These notes report only estimates from a machine-learned model of what the named methods would give, not calculations or measurements. Some random noise has been added.

The table lists the ML-estimated r2SCAN meta-GGA interfacial segregation energy (energy at the preferred interface site, taking the semiconductor interior as zero) for substitutional P on the Ge site at the boundary between germanium(110) and a film of trivanadium silicide (A15) (remark: an idealized interface) as -2.5 eV.
Density functional theory with ML-estimated r2SCAN meta-GGA puts the segregation energy (best interface site versus semiconductor bulk, negative values favour pile-up) for an interface between tin and silicon(001) containing one Au atom in an interstitial position (remark: an idealized interface) at about -2.68 eV.
Modelling one Ru atom in an interstitial position at the plane of contact between Ir₂Si and silicon(111) (remark: an idealized interface) with ML-estimated r2SCAN meta-GGA, one finds that the interface segregation energy is -2.2 eV.
We consider one Hf atom in an interstitial position placed at the potassium-on-silicon(001) interface (remark: an idealized interface), for which the ML-estimated r2SCAN meta-GGA energy of segregation (dopant at the optimal interface site minus dopant in the semiconductor) is -1.1 eV.
Question: For an interface between ZrGa₂ (relaxed from COD 1522709) and germanium(001) containing interstitial Ag (remark: an idealized interface), what is the segregation energy (final minus initial energy as the dopant leaves the semiconductor interior for the best interface site) in ML-estimated r2SCAN meta-GGA? Answer: -2.3 eV.
Our ML-estimated r2SCAN meta-GGA estimate of the segregation energy (minimum dopant energy over interface sites minus its energy within the semiconductor) for interstitial H at the interface between Nb₃In and silicon(111) (remark: an idealized interface) is about -1.4 eV.
The solute segregation energy (energy with the dopant at its preferred interface site less that with it in the semiconductor) for an extra Cu atom between lattice sites where Ti₃Rh₅ meets silicon(110) (remark: an idealized interface), according to ML-estimated r2SCAN meta-GGA, is -1.95 eV.
Q: What is the ML-estimated r2SCAN meta-GGA interface segregation energy for an interface between lutetium and silicon(111) containing a substitutional C atom (remark: an idealized interface)? A: about -0.2 eV.
In ML-estimated r2SCAN meta-GGA, the best-site segregation energy (interface minus semiconductor interior) associated with the zirconium/germanium(111) heterointerface hosting Al occupying one Ge site (remark: an idealized interface) is -0.2 eV.
For the Hf_i defect at the boundary between silicon(111) and a film of yttrium monosulfide (remark: an idealized interface), the segregation energy per atom (most stable interface position minus a position inside the semiconductor) at the ML-estimated r2SCAN meta-GGA level of theory is about -2.24 eV.
